# Machine-learning estimates for real and hypothetical materials (not first-principles results)

With ML-r2SCAN shifted to the HSE06 gap, we obtain for Sr5Sn2O8 (I4/mmm, tetragonal) a birefringence value (Δn) at λ = 589 nm of 0.078.
Calculations on C12H11LiIN3O (P-1, triclinic) with ML-r2SCAN+rVV10 shifted to the HSE06 gap yield a birefringence value (Δn) at λ = 589 nm of 0.39.
Calculations on NaAc2IrO6 (R-3, rhombohedral) with ML-r2SCAN shifted to the HSE06 gap yield a birefringence value (Δn) at λ = 589 nm of 0.64.
Calculations on Ba3Co2WO9 (P1, triclinic) with ML-r2SCAN+U shifted to the HSE06 gap yield a birefringence value (Δn) at λ = 589 nm of 0.148.
Calculations on Li4Si3Hg2O9 (P1, triclinic) with ML-r2SCAN shifted to the HSE06 gap yield a birefringence value (Δn) at λ = 589 nm of 0.202.
With ML-r2SCAN+rVV10 shifted to the HSE06 gap, we obtain for LiPbInCl6 (P-31c, trigonal) a birefringence value (Δn) at λ = 589 nm of 0.0090.
Calculations on AgZn3InS5 (P21, monoclinic) with ML-r2SCAN shifted to the HSE06 gap yield a birefringence value (Δn) at λ = 589 nm of 0.030.
With ML-r2SCAN shifted to the HSE06 gap, we obtain for BaAc2NpN5 (Immm, orthorhombic) a birefringence value (Δn) at λ = 589 nm of 0.27.